Calculated results with some random noise added

formula, case, method, remark, ε(+2/+1) referenced to the valence band edge [eV]
polar orthorhombic HfO2, one H atom in an interstitial position paired with Sr at a site normally held by Hf at nearest-neighbour distance, approximate HSE06, the host may rearrange around Sr_Hf–H_i(+2); the host may rearrange around Sr_Hf–H_i(+1), 0.44